Estimates for ideal, clean interfaces

Crystal	Theory	Ideal work of separation [J m⁻²]
Cr₂AlC(10-10)/TaB₂(10-11) interface	surrogate r²SCAN+rVV10	2
BiGaO₃(100)/AlF₃(01-12) interface	surrogate r²SCAN+rVV10	1.2